Surrogate-model predictions

## Mn5Ge3 (space group #193)
ML-r2SCAN results
plasma frequency: 3.09 eV

## Y3Sb20RuPb6 (space group #216)
ML-r2SCAN+rVV10 results
plasma frequency: 1.90 eV